Machine-learning estimates, not calculations

compound & space group & case & method & result \\
\hline
diamond & - & vacancy-mediated Li_C (V_C partner), q = -2 & ML-estimated r2SCAN & energy barrier for diffusion (excluding formation) 7.16 eV \\
LaAlO3 & R-3c & -1 state of H interstitial, rhombohedral & surrogate r2SCAN & rate-limiting migration barrier 0.93 eV \\
AlN & P63mc & 0 state of mobile interstitial C, wurtzite & ML-estimated r2SCAN & kinetic barrier to long-range diffusion 2.07 eV \\
ZrN & - & Al_N–V_N pair, rock-salt & ML-predicted r2SCAN & migration barrier 4.07 eV \\
MoS2 & P63/mmc & interstitially diffusing W in the +4 charge state, bulk 2H & ML-estimated HSE06 & long-range migration barrier 1.44 eV \\
polar orthorhombic HfO2 & - & -3 state of Hf-site Re with an adjacent Hf vacancy & ML-predicted r2SCAN & migration barrier 3.02 eV \\
SiC & F-43m & migration of interstitial Cd, 3C, charge 0 & surrogate r2SCAN & diffusion barrier 1.5 eV \\
ZrO2 & - & interstitial Pd with charge 0, tetragonal & ML-r2SCAN & migration energy 1.32 eV \\